Surrogate-model predictions for materials that may not exist (not first-principles results):

Calculations on Tm5Ni2Pd (I4/mcm) with ML-r2SCAN (remark: 4f levels left out) yield a predicted band gap of 0.0 eV.
With ML-r2SCAN, we obtain for AmOCl (P4/nmm, no. 129) a predicted band gap of 0.1 eV.